{"formula": "ordered Mg₀.₂₅Zn₀.₇₅Se", "sg": "P-43m, #215", "case": "Br atom occupying a Se lattice site", "xc": "ML-r2SCAN with HSE06 band edges", "remark": "further charges may be stable", "ε(+1/0) − Ev [eV]": 2.62}
{"formula": "HfPtZn", "sg": "Pnma, #62", "case": "neutral Zn vacancy, in the zinc-rich limit", "xc": "ML-PBEsol", "formation energy E_f [eV]": 1.51}
{"formula": "KBiGeO4", "sg": "Pnma", "xc": "ML-r²SCAN", "CBM effective mass [m0]": 1.02}
{"formula": "Li4La3Pd17", "sg": "P-43m", "case": "neutral Pd vacancy, Pd-rich", "xc": "ML-r²SCAN", "formation energy E_f [eV]": 0.45}
{"formula": "Cr(110) on bismite-type Bi₂O₃(−101)", "xc": "ML-r2SCAN+rVV10 with HSE06 band edges", "electron Schottky barrier [eV]": 1.06}
{"formula": "GeSiTe₃", "sg": "R-3, #148", "xc": "ML-r²SCAN", "G [GPa]": 8.8}
{"formula": "Ca₈HAuN₄", "sg": "P2₁/c, #14", "xc": "ML-r²SCAN", "G [GPa]": 28.4}
{"formula": "SiO₁.₂₂N₀.₅₂ on a 3C-SiC substrate", "xc": "ML-r2SCAN with hybrid band edges", "remark": "a learned potential made the glass; this method failed a lab check", "conduction band discontinuity (Si₁O₁.₂₂N₀.₅₂ relative to 3C-SiC) [eV]": 3.42}
{"formula": "H35C17N7O7", "sg": "P21", "case": "N migration by the vacancy mechanism, charge: -1, path: the easiest", "xc": "ML-r2SCAN+rVV10 on a learned potential's paths", "migration barrier Em [eV]": 1.27}
{"formula": "SrAl₂O₄", "sg": "Fd-3m, #227", "xc": "ML-r²SCAN", "average lattice thermal conductivity κL at room temperature without isotope scattering (Boltzmann transport equation, r2SCAN) [W/m·K]": 4.2}
{"formula": "amorphous Al19W63Te18", "xc": "ML-r²SCAN", "remark": "a learned potential made the glass", "low-frequency dielectric constant": 18.2}
{"formula": "PbPuV₂O₈", "sg": "I-4m2, #119", "xc": "ML-HSE06", "estimated bandgap [eV]": 1.87}
{"formula": "LaSc3Mn4Pt4", "sg": "Pmmm", "xc": "ML-PBEsol", "resistivity ρ at 300 K [uOhm cm]": 76}
{"formula": "amorphous silicon strontium oxynitride (Sr/(Si+Sr) = 0.07, N/(N+O) = 0.37)", "xc": "an ML model of a learned potential", "density ρ [g/cm^3]": 2.75}
{"formula": "Sr₃CrCe₂O₉", "sg": "P-3m1, #164", "xc": "ML-HSE06", "estimated bandgap [eV]": 2.27}
{"formula": "FeScTaO5", "sg": "P-1", "case": "(001) surface", "xc": "ML-r2SCAN+U", "surface energy σ [J m⁻²]": 0.97}
{"formula": "Sr₉Ca₃Ga₈N₁₆", "sg": "P-62m, #189", "xc": "ML-r²SCAN", "enthalpy of formation [eV/atom]": -0.83}
{"formula": "RhPd₂Sn₄", "sg": "R-3m, #166", "case": "(10-14)-oriented surface", "xc": "ML-r²SCAN", "E_vac − EF [eV]": 4.41}
{"formula": "interface of Al₀.₈₇₅Ga₀.₁₂₅Sb with In₀.₅Al₀.₅P grown on In₀.₃₇₅Al₀.₆₂₅As(001)", "xc": "ML-HSE06 with spin–orbit coupling", "remark": "this method failed a lab check", "conduction band offset ΔEc (positive if lower in Al₀.₈₇₅Ga₀.₁₂₅Sb) [eV]": -0.19}
{"formula": "Hf₆In₃Ag₁₃Pd₃Rh₆", "sg": "Fmm2, #42", "xc": "ML-r²SCAN", "estimated bandgap [eV]": 0.00}
{"formula": "Ir₂Pu₂O₇", "sg": "Fd-3m, #227", "xc": "ML-r²SCAN", "G [GPa]": 87}
{"formula": "Be₃InSiB₁₈W₇", "sg": "P3m1, #156", "xc": "ML-r²SCAN", "G [GPa]": 176}
{"formula": "Ir(100)/single-layer BiOCl", "xc": "ML-r2SCAN+rVV10 with HSE06 band edges", "remark": "this method failed a lab check", "electron Schottky barrier [eV]": -0.01}
{"formula": "amorphous Ge₀.₃₃Te₀.₄S₀.₂₇", "xc": "ML-r2SCAN+rVV10", "remark": "a learned potential made the glass", "energy of formation [eV/atom]": -0.08}
{"formula": "TlPaSiO5", "sg": "C2/c", "case": "neutral Pa vacancy, Pa-rich", "xc": "ML-r²SCAN", "formation energy E_f [eV]": 15.54}
{"formula": "ordered Cd₀.₅Zn₀.₅Te", "sg": "Pmn2₁, #31", "case": "(1 1 0)-oriented surface, from the bulk band edges", "xc": "ML-HSE06", "E_vac − E_VBM [eV]": 5.61}
{"formula": "amorphous Si78Al22 oxynitride with 17% N", "xc": "ML-r2SCAN with HSE06's shift", "remark": "a learned potential made the glass; this method failed a lab check", "estimated optical band gap Eg from the Tauc plot [eV]": 6.01}
{"formula": "Pt3Sn on In2AsP(001)", "xc": "ML-r²SCAN", "interfacial energy σ [J m⁻²]": 0.23}
{"formula": "Zr₃In₂AsRh₆C₃", "sg": "P-1, #2", "xc": "ML-r²SCAN", "B0 [GPa]": 182}
{"formula": "U₂As₃S", "sg": "P2₁/m, #11", "case": "(2 0 1)-oriented surface", "xc": "ML-RPBE", "RPBE-calculated oxygen adsorption energy ΔE_O* [eV]": -0.98}
{"formula": "Y₂Rh₄In₃Sn", "sg": "P-4m2, #115", "xc": "ML-r²SCAN", "Drude plasma energy ħΩ_p [eV]": 3.86}
{"formula": "PbSn₃As₄", "sg": "Cmmm, #65", "case": "(0 1 0)-oriented surface", "xc": "ML-r²SCAN", "surface energy σ [J m⁻²]": 0.37}